A fitted model's guesses for materials that may not exist (not calculations):

ML-r²SCAN+rVV10 gives tetragonal zinc iodide (I$\bar{4}$2d) a valence-band separation E$_{v1}$ − E$_{v2}$ of 0.002 eV.